# Learned estimates of DFT results for possibly hypothetical materials

When K2Hf2Te5 in Pnna is calculated with ML-r²SCAN, the compression modulus is 20.7 GPa. When amorphous Ge60Ti22W18 oxide is calculated with ML-r2SCAN+rVV10 (remark: a learned potential made the glass), the dens. is 4.07 g/cm3.